Properties predicted by machine learning for real and hypothetical materials

We ran ML-r2SCAN+rVV10 on a-(ZrO<sub>2</sub>)<sub>0.46</sub>(HfO<sub>2</sub>)<sub>0.44</sub>(MgO)<sub>0.1</sub> (remark: a learned potential made the glass) and found that its material density is 7.17 g cm⁻³.
When Co<sub>53</sub>W<sub>12</sub>Zr<sub>9</sub>B<sub>26</sub> metallic glass (at.%) is calculated with ML-DFT-r2SCAN (remark: a learned potential made the glass), the material density is 9.81 g cm⁻³.
When a-Mg<sub>39</sub>Si<sub>12</sub>N<sub>49</sub> (at.%) is calculated with ML-DFT-r2SCAN (remark: a learned potential made the glass), the material density is 2.87 g cm⁻³.
We ran ML-r2SCAN+rVV10 on amorphous B56Al23N17P4 oxide (remark: a learned potential made the glass) and found that its material density is 2.38 g cm⁻³.
We ran ML-r2SCAN+rVV10 on a-(TeO<sub>2</sub>)<sub>0.82</sub>(MgO)<sub>0.18</sub> (remark: a learned potential made the glass) and found that its material density is 5.30 g cm⁻³.
When Ni<sub>63</sub>Al<sub>16</sub>Si<sub>21</sub> metallic glass (at.%) is calculated with ML-DFT-r2SCAN (remark: a learned potential made the glass), the material density is 6.92 g cm⁻³.
When amorphous Si74B13Ta13 is calculated with ML-DFT-r2SCAN (remark: a learned potential made the glass), the material density is 5.59 g cm⁻³.
We ran ML-r2SCAN+rVV10 on amorphous Zn48As29In16Hf7 oxide (remark: a learned potential made the glass) and found that its material density is 5.79 g cm⁻³.
We ran ML-r2SCAN+rVV10 on amorphous Si77Ni23 oxide (remark: a learned potential made the glass) and found that its material density is 2.57 g cm⁻³.
When a-(SiO<sub>2</sub>)<sub>0.503</sub>(Na<sub>2</sub>O)<sub>0.198</sub>(TiO<sub>2</sub>)<sub>0.299</sub> is calculated with ML-r2SCAN+rVV10 (remark: a learned potential made the glass), the material density is 2.69 g cm⁻³.
We ran ML-r2SCAN+rVV10 on a-Ge<sub>8</sub>Si<sub>12</sub>Te<sub>29</sub>Se<sub>51</sub> (at.%) (remark: a learned potential made the glass) and found that its material density is 4.38 g cm⁻³.
When a-Ge<sub>24</sub>Te<sub>43</sub>Se<sub>33</sub> (at.%) is calculated with ML-r2SCAN+rVV10 (remark: a learned potential made the glass), the material density is 4.89 g cm⁻³.
When a-Fe<sub>48</sub>Si<sub>34</sub>B<sub>18</sub> (at.%) is calculated with ML-DFT-r2SCAN (remark: a learned potential made the glass), the material density is 5.97 g cm⁻³.
We ran ML-r2SCAN+rVV10 on amorphous Ge28Al25Sb19Te28 (remark: a learned potential made the glass) and found that its material density is 5.10 g cm⁻³.
We ran ML-r2SCAN+rVV10 on a-TeO<sub>2</sub>–SiO<sub>2</sub> (83 mol% TeO<sub>2</sub>, 17 mol% SiO<sub>2</sub>) (remark: a learned potential made the glass) and found that its material density is 5.15 g cm⁻³.
We ran ML-DFT-r2SCAN on Al<sub>35</sub>Mo<sub>34</sub>Zr<sub>31</sub> metallic glass (at.%) (remark: a learned potential made the glass) and found that its material density is 6.49 g cm⁻³.
When a-Si<sub>0.73</sub>Al<sub>0.23</sub>Y<sub>0.04</sub>O<sub>0.49</sub>N<sub>0.91</sub> is calculated with ML-r2SCAN+rVV10 (remark: a learned potential made the glass), the material density is 3.06 g cm⁻³.
We ran ML-r2SCAN+rVV10 on a-(TeO<sub>2</sub>)<sub>0.66</sub>(TiO<sub>2</sub>)<sub>0.17</sub>(PbO)<sub>0.17</sub> (remark: a learned potential made the glass) and found that its material density is 5.82 g cm⁻³.
When Pt<sub>84</sub>Ga<sub>6</sub>B<sub>10</sub> metallic glass (at.%) is calculated with ML-DFT-r2SCAN (remark: a learned potential made the glass), the material density is 14.29 g cm⁻³.
We ran ML-DFT-r2SCAN on Fe<sub>73</sub>Hf<sub>21</sub>W<sub>6</sub> metallic glass (at.%) (remark: a learned potential made the glass) and found that its material density is 10.62 g cm⁻³.
We ran ML-r2SCAN+rVV10 on a-(SiO<sub>2</sub>)<sub>0.46</sub>(MgO)<sub>0.41</sub>(TiO<sub>2</sub>)<sub>0.13</sub> (remark: a learned potential made the glass) and found that its material density is 2.87 g cm⁻³.
When a-(Al<sub>2</sub>O<sub>3</sub>)<sub>0.296</sub>(ZrO<sub>2</sub>)<sub>0.519</sub>(Nb<sub>2</sub>O<sub>5</sub>)<sub>0.185</sub> is calculated with ML-r2SCAN+rVV10 (remark: a learned potential made the glass), the material density is 4.54 g cm⁻³.
We ran ML-r2SCAN+rVV10 on a-(SiO<sub>2</sub>)<sub>0.589</sub>(SrO)<sub>0.263</sub>(Al<sub>2</sub>O<sub>3</sub>)<sub>0.053</sub>(TiO<sub>2</sub>)<sub>0.095</sub> (remark: a learned potential made the glass) and found that its material density is 3.11 g cm⁻³.
We ran ML-r2SCAN+rVV10 on a-(Bi<sub>2</sub>O<sub>3</sub>)<sub>0.5</sub>(Nb<sub>2</sub>O<sub>5</sub>)<sub>0.306</sub>(SnO<sub>2</sub>)<sub>0.148</sub>(La<sub>2</sub>O<sub>3</sub>)<sub>0.046</sub> (remark: a learned potential made the glass) and found that its material density is 6.99 g cm⁻³.